At the ML-DFT-HSE06 level, N substituting for O (N_{O}) in magnesium metagermanate (R-3, rhombohedral) (remark: further charges may be stable) shows an acceptor level (−1/0) above E_v of 2.96 eV.

According to ML-DFT-r2SCAN, Zn5SeS4 (P3m1, trigonal) has a high-frequency dielectric constant of 5.57.